A fitted model's guesses for real and hypothetical materials (not simulated directly).

According to ML-HSE06 on a learned potential's paths, Ra vacancy (Va_Ra) diffusion in Ra5Sb3F in I4/mcm (ion charge: 2, path: the easiest) has a migration barrier of 0.68 eV.

At the ML-HSE06 on a learned potential's paths level, Te interstitial migration in Cd3TeS2 in Cc (ion charge: 1, path: the easiest) shows a migration barrier of 0.29 eV.

According to ML-r2SCAN on a learned potential's paths, Al vacancy (Va_Al) diffusion in Al6Ge in Fm-3m (path: the easiest) has a migration barrier of 0.48 eV.

At the ML-r2SCAN on a learned potential's paths level, S vacancy (Va_S) diffusion in AlS in Pnnm (ion charge: -2, path: the easiest) shows a migration barrier of 1.20 eV.